ML estimates for possibly hypothetical materials

| crystal | space group | case | theory | remark | result |
|---|---|---|---|---|---|
| amorphous Ge₀.₀₇Se₀.₃₅S₀.₅₈ | - | - | ML-r2SCAN with HSE06's shift | a learned potential made the glass; this method failed a lab check | estimated Tauc optical gap 2.0 eV |
| monolayer TiS3 on ZrN(100) | - | - | ML-r2SCAN+rVV10 | - | unrelaxed interfacial cleavage energy 2.8 J/m^2 |
| Cs₂KO₁₄Sb₄U₂ | P2/m | - | ML-r2SCAN+U | - | ΔEf -2.3 eV per atom |
| Sr3V2O8 | R-3m | - | ML-r2SCANh | without LO-TO splitting | highest optical phonon frequency at Γ 913 cm⁻¹ |
| CaAlSiN3 | P21 | (100) surface | ML-DFT-r2SCAN | - | ionization potential (IP) 3.4 eV |
| amorphous Si₀.₇₁Al₀.₂Ca₀.₀₉O₁.₈₁ | - | - | ML-r2SCAN+rVV10 | a learned potential made the glass | gravimetric density 2.4 g cm⁻³ |
| Al₄CrO₁₂V | P2₁ | - | ML-r2SCAN+U+rVV10 | - | electron band mass 12 m₀ |
| BaMg3Sb2 | C2/m | - | ML-DFT-r2SCAN | - | estimated band-gap energy 0.0 eV |
| LiGa3As2S2 | P-4m2 | (001) surface | ML-r2SCAN+rVV10 | - | ionization potential (IP) 4.0 eV |
| Cr₄Na₃Te₈ | Imm2 | (110) surface | ML-RPBE | - | NH₂ adsorption energy using the revised PBE functional of Hammer, Hansen and Nørskov 0.4 eV |
| Be₂O₆SbTi | P1 | - | ML-r2SCAN+U and HSE06 | - | high-frequency relative permittivity 4.2 |
| Ni(001) on β-NaFeO2-structured LiGaO₂(010) | - | - | ML-r2SCAN+rVV10 with HSE06 band edges | - | Schottky barrier height for electrons 1.6 eV |